Formula	Symmetry	Case	Method	Remark	Result
monoclinic VH2PO4	P21/c, No. 14	-	ML-HSE06 hybrid DFT	-	estimated band gap E_g 3.2 eV
rhombohedral Ga6ON5	R3m, No. 160	-	ML-r2SCAN meta-GGA	without LO-TO splitting	highest Γ-point phonon frequency 715 cm⁻¹
tetragonal MgSc2S3	I4/mmm, No. 139	-	ML-r2SCAN meta-GGA	without LO-TO splitting	highest Γ-point phonon frequency 349 cm⁻¹
orthorhombic Rb4LiTe5	Pmc21, No. 26	-	ML-r2SCAN+rVV10	-	ΔH_f -1.0 eV per atom
monoclinic Ba4Ge3HfO12	P21, No. 4	(001) facet	ML-r2SCAN meta-GGA	-	surface energy 0.8 J m-2
Ti4ZnN2	Cmcm	-	ML-HSE06 hybrid DFT	-	estimated band gap E_g 0.0 eV
GaAs–In0.125Ga0.875As0.75Sb0.25 heterointerface, (001) orientation, at the in-plane lattice constant of GaAs	-	-	ML-HSE06 with spin–orbit coupling	this method failed a lab check	valence band offset ΔE_v (positive if lower in the second layer) -0.4 eV
rhombohedral CuPt4Zn2	R-3m, No. 166	-	ML-r2SCAN meta-GGA	-	bare plasma frequency ω_pl 6.6 eV
cubic CeV3Cr4S12	Im-3, No. 204	-	ML-HSE06 hybrid DFT	-	estimated band gap E_g 0.4 eV
rhombohedral BaSrAuN	R3m, No. 160	(10-17) facet	ML-r2SCAN+rVV10	-	ionization potential (IP) 2.8 eV
monoclinic CsFeTe2	C2/c, No. 15	-	ML-r2SCAN+rVV10	-	electron band mass 3 m₀
monoclinic Ce5Ge2O12	C2/m, No. 12	-	ML-r2SCAN+U	-	bare plasma frequency ω_pl 0.3 eV
I4/mcm Mo5Si3(110) on P63/mmc MoTe2(0001), fit 2	-	-	ML-r2SCAN+rVV10	this method failed a lab check	interface separation energy 1.2 J m-2
interface between TiN (001) and polar orthorhombic hafnia-structured ZrO2 (110)	-	-	ML-r2SCAN+rVV10 with HSE06 band edges	-	n-SBH 1.5 eV
amorphous Al0.55Sc0.27La0.18Ox	-	-	ML-r2SCAN with HSE06's shift	a learned potential made the glass; this method failed a lab check	estimated E_g (Tauc) 5.9 eV
KTaO3/YLuO3 on NdGaO3(001)	-	-	an ML model of a dielectric-dependent hybrid with spin–orbit coupling	this method failed a lab check	conduction band offset ΔE_c (positive if lower in the first layer) 3.2 eV